About these data: all values are estimated by a machine-learned model of the named method and are neither calculated nor measured. Some random noise has been added.

Entry for the Re(0001)/tetragonal zirconia-type HfO2(101) boundary decorated with a sheet density of 4.5e14 H atoms per cm² (remark: not checked against measurements): ML-r2SCAN relaxed work of separation (cost per unit area of detaching the film, with the impurity on the more favourable face) = 1.1 J/m².
The short answer is that the ML-r2SCAN relaxed separation work (lower of the values for leaving the impurity on the film or on the substrate) for an overlayer of AgMg(110) on CuAl2-type W2B(101) with 6.6 atoms/nm² of N at the buried interface (remark: not checked against measurements) is 1.8 J/m².
The short answer is that the ML-r2SCAN+rVV10 relaxed work of separation (cost per unit area of detaching the film, with the impurity on the more favourable face) for an overlayer of Ni(111) on MgGa2O4(001) (spinel structure) with Cl at a dose of 1.2e15 cm^-2 at the buried interface (remark: this method failed a lab check: a work of adhesion's change between two substrates) is 0.4 J/m².
Property: relaxed separation work (lower of the values for leaving the impurity on the film or on the substrate); system: the Pb(001)/C40-type TaSi2(11-21) interface with a sheet density of 1.3e15 Cl atoms per cm² (remark: not checked against measurements); ML-r2SCAN value: 0.76 J/m².
Using ML-r2SCAN+rVV10, we find that the relaxed adhesion energy (work per area to split the interface, minimized over which surface keeps the impurity) for Cd(0001)/lithium niobate-type LiNbO3(11-20) with an amount of C equivalent to 0.91 ML between film and substrate (remark: this method failed a lab check: a work of adhesion's change between two substrates) is about 0.4 J/m2.
According to ML-r2SCAN, the work of separation after relaxation for a layer of Ni(111) on a substrate of N-ended TaN(11-21) (ε-TaN structure) with 4.8 O atoms per square nanometre sandwiched between them (remark: not checked against measurements) equals 1.4 J/m².
The ML-r2SCAN work of separation (relaxed, with the impurity staying on whichever surface gives the lower energy) for the TiAl(101)/baddeleyite-type HfO2(111) interface with a sheet density of 1.1e15 Mn atoms per cm² (remark: not checked against measurements) is 1.7 J/m².
For the relaxed interfacial work of separation for a film of Re(0001) on MoO2(010) (tugarinovite structure) with a sheet density of 1.4e15 F atoms per cm² at the interface (remark: not checked against measurements), the ML-r2SCAN value is 0.3 J/m2.
The short answer is that the ML-r2SCAN+rVV10 interfacial work of separation (both surfaces relaxed, impurity retained by the one that binds it more strongly) for the Bi(0001)/C49-type HfSi2(111) interface after the addition of H at a coverage of 1.57 ML (remark: this method has passed no lab check, and failed one on pairs that react) is 0.5 J/m2.
ML-r2SCAN+rVV10 interfacial work of separation (both surfaces relaxed, impurity retained by the one that binds it more strongly) for Ru(0001) on rock salt-type SrO(110) with O at 3.6 atoms per nm² between them (remark: this method failed a lab check: a work of adhesion's change between two substrates): 1.16 J/m².
This section concerns a film of Na(110) on Ru-ended caesium chloride-type RuSi(111) with B at a coverage of 1 ML at the interface (remark: this method has passed no lab check, and failed one on pairs that react), whose relaxed work of separation (impurity left on the energetically preferred surface) in ML-r2SCAN+rVV10 is about 1.6 J/m2.
The ML-r2SCAN value of the work of separation (relaxed separated slabs minus the joined interface, per unit area, with the impurity on its preferred side) for VSi2(0001) (C40 structure) covered first with 5.6 atoms of Cl per square nanometre and then with Au(111) (remark: not checked against measurements) is about 0.0 J/m².
For the Cu(001)/molybdenum disilicide-type MoSi2(001) interface with 0.12 ML of H (remark: this method has passed no lab check, and failed one on pairs that react), we find the ML-r2SCAN+rVV10 work of adhesion (energy per area to part the interface into relaxed surfaces, leaving the impurity where the energy is lower) to be about 3.3 J/m2.
This section concerns the Ag(111)/tetragonal zirconia-type HfO2(101) boundary decorated with 8.9 atoms of C per square nanometre (remark: this method failed a lab check: a work of adhesion's change between two substrates), whose film-substrate work of separation (including relaxation, with the impurity remaining on the surface where it is more stable) in ML-r2SCAN+rVV10 is 0.50 J/m².
